# A fitted model's guesses for possibly hypothetical materials (not simulated directly)

| formula | space group | theory | absorptance averaged over the solar spectrum in the opaque limit [%] |
|---|---|---|---|
| Mg3ScNi2Sn2Pd12 | Cmcm | ML-r2SCAN | 37.0 |
| LaMg6Sc | No. 40 | ML-r2SCAN | 33.4 |
| B2CdCsGa2Pt2 | No. 36 | ML-r2SCAN | 50.3 |
| PtRhW2 | No. 148 | ML-r2SCAN | 36.0 |